# A fitted model's guesses for materials that may not exist

* monoclinic Hg3Al8BaS4O12 (space group Pc): ML-r²SCAN+rVV10 hole mass 4.7 m_e
* Zr2Co2GaTe (space group Im-3m), (100) surface: ML-r²SCAN+rVV10 work function 3.78 eV